Surrogate-model predictions for real and hypothetical materials (not calculations)

compound	method	remark	work of separation [J/m²]
CuZn(110) on SiO2(110) (rutile structure)	ML-r2SCAN+rVV10	this method failed a lab check	0.77